Surrogate-model predictions

We ran ML-estimated r²SCAN+rVV10 on Rh(001)/N-terminated tungsten carbide-structured TaN(10−12) (remark: this method has passed no lab check, and failed one on pairs that react) and found that its W$_{sep}$ is 3.04 J m⁻².
When cubic Pb(100)/tetragonal Cu$_{2}$HgGeS$_{4}$(001) is calculated with ML-estimated r²SCAN+rVV10 (remark: this method failed a lab check: work of separation), the W$_{sep}$ is 0.55 J m⁻².
We ran ML-estimated r²SCAN+rVV10 on tetragonal Nb$_{4}$O$_{5}$(201)/hexagonal Li$_{3}$As(0001) (remark: this method failed a lab check: work of separation) and found that its W$_{sep}$ is 1.01 J m⁻².
We ran ML-estimated r²SCAN+rVV10 on cubic Nb(110)/hexagonal Mg(0001) and found that its W$_{sep}$ is 2.57 J m⁻².
We ran ML-estimated r²SCAN+rVV10 on cubic PdGa(110)/hexagonal BaAgSb(10-10) (remark: this method failed a lab check: work of separation) and found that its W$_{sep}$ is 1.41 J m⁻².
When cubic Co(111)/cubic V(100) is calculated with ML-estimated r²SCAN+rVV10, the W$_{sep}$ is 4.48 J m⁻².
When orthorhombic ZnSiN$_{2}$(010)/cubic In$_{2}$O$_{3}$(100) is calculated with ML-estimated r²SCAN+rVV10, the W$_{sep}$ is 1.79 J m⁻².
We ran ML-estimated r²SCAN+rVV10 on Fd-3m PrPt2(110) on C2/m Al2O3(100) (remark: this method failed a lab check: work of separation) and found that its W$_{sep}$ is 0.85 J m⁻².
We ran ML-estimated r²SCAN+rVV10 on Al(111)/MoO$_{2}$(100) (remark: this method has passed no lab check, and failed one on pairs that react) and found that its W$_{sep}$ is 2.01 J m⁻².
When tetragonal Nb$_{3}$Si$_{2}$(100)/cubic TiN(100) is calculated with ML-estimated r²SCAN+rVV10, the W$_{sep}$ is 2.62 J m⁻².
We ran ML-estimated r²SCAN+rVV10 on tetragonal FePd(001)/cubic BaMoO$_{3}$(100) and found that its W$_{sep}$ is 3.27 J m⁻².
When tetragonal Ti$_{2}$N(110)/trigonal IrGe$_{4}$(0001) is calculated with ML-estimated r²SCAN+rVV10, the W$_{sep}$ is 4.13 J m⁻².